At the ML-PBEsol level, TaW2N3 (P3_121, #152) shows an intrinsic resistivity at 300 K of 33.2 μΩ cm.